Approximate values from a learned model for possibly hypothetical materials

| Formula | Space group | Case | Method | Result |
|---|---|---|---|---|
| TlHC2O2 | P2_1/c | (100) slab | an ML model of the study of adsorption in HSE06 (starting from r2SCAN+rVV10's structures) | E_ad of O using HSE06 2.9 eV |
| B4MnRe | Pmmn | (010) slab | ML-RPBE | DFT (RPBE) adsorption energy for H* -0.5 eV |
| CuIr5 | Cmcm | (100) slab | ML-RPBE | *OH adsorption energy ΔE from RPBE 0.4 eV |
| ordered Ti0.5Zr0.5N | P4/mmm | (001) slab | ML-RPBE | *CO adsorption energy ΔE from RPBE -0.6 eV |
| Fe2MnGe | P4/mmm | (102) surface | ML-RPBE | DFT (RPBE) adsorption energy for O* -0.5 eV |
| Ca8CuZn2 | Cm | (20-1) slab | ML-RPBE | DFT (RPBE) adsorption energy for H* -0.6 eV |
| BaO12Pb2S3 | P1 | (1-11) slab | an ML model of the study of adsorption in HSE06+D4 (starting from r2SCAN's structures) | energy of adsorption of H2O from the D4-corrected HSE06 hybrid functional -1.0 eV |
| As2Ti6Zn | P-62m | (20-21) slab | ML-RPBE | DFT (RPBE) adsorption energy for H* -1.2 eV |